Estimated by a model fitted to DFT

L12 PaIr₃(100) deposited on rhombohedral Ca₂AsI(101̄4); ML-r²SCAN+rVV10 (remark: this method failed a lab check: work of separation); W_sep: 2.07 J/m^2
rhombohedral Ti₂O₃(011̄2) deposited on hexagonal MoP(0001); ML-r²SCAN+rVV10; W_sep: 3.23 J/m^2